- tetragonal Sr5Co2Ni3As10Pd5 in #139: ML-r²SCAN maximum Drude plasma frequency 3.65 eV
- rhombohedral LiMg3TaO6 in #167: ML-r²SCAN me* along c 1.23 m_0